Estimates, from a fitted model

Columns: ML-estimated formation energy [eV atom⁻¹]; ML-estimated volume per atom [Å³]; ML-estimated linear thermal expansion coefficient [10⁻⁶/K]; ML-estimated isotropic shear modulus [gigapascals]; ML-estimated melting point [K]
DyBr0.6Cl0.4O: -3.35 19.00 16 30.1 1700
BBrO: -1.68 21.0 26 8.5 450
Sr2Nb2Te7: -0.93 30.7 15 16.5 1300
FeIr3F15: -1.73 13.39 18 14.8 620
Li7WC4NO11: -1.86 10.65 23 25.3 890
CsAsO3: -1.79 19.94 27 11.1 890
LiCu2Se2 (I4/mmm): -0.56 17.94 25 18.3 1100
Cd2N6: 0.53 14.73 21 15.5 660
YbP5: -0.58 19.58 10 32.6 1200
Bi3O4F: -1.48 16.51 15 26.2 1100
Sb3.53As0.47: -0.04 29.2 13 22.9 790
ScCuSi: -0.70 15.67 12 77 1700
HfAl1.6Zn1.4: -0.46 16.57 12 76 1600
Na3Bi2P3S12: -0.62 23.8 20 13.8 880
FePb3: 0.15 24.4 21 19.0 720
Li2La: -0.02 27.2 23 8.6 710